Output of a DFT surrogate for real and hypothetical materials

ML-r²SCAN+rVV10 run on amorphous Si47P31Ba12La10 oxide (remark: a learned potential made the glass) finished: ΔEf = -2.93 eV/atom
ML-PBEsol with spin–orbit coupling run on Pt6GaBi [P4/mmm] finished: intrinsic resistivity at 300 K = 55 uOhm cm
ML-r2SCAN run on K5NaO2Br2(010) surface [Amm2] finished: surface energy per unit area = 0.26 J/m²
ML-r2SCAN run on Ca3GeO5 [C2/m] finished: r2SCAN-calculated ε_inf = 3.24
ML-HSE06 run on Ta44I26 [P-1] finished: estimated band-gap energy = 0.00 eV
ML-r2SCAN run on CdGaPSe [R3m], calculated at 300 K finished: lattice thermal conductivity κl in the absence of isotopic disorder = 11.5 W/mK
ML-r2SCAN run on film of Ti3Sn on a-Al2O3 (remark: a learned potential made the glass; this method failed a lab check) finished: EWF = 3.86 eV
ML-r²SCAN+rVV10 with HSE06 band edges run on ZnAs2O4 [P21/c], interstitial Cu, in the growth that favours it most (remark: further charges may be stable) finished: formation energy with the Fermi level at midgap = 1.76 eV